Machine-learning estimates, not calculations

compound & case & theory & binding energy (positive if they attract) (Fermi level at mid-gap) [eV] \\
\hline
monoclinic HfO2 & Te-on-O substitution and a single Fe atom replacing Hf side by side & estimated HSE06 & 1.19 \\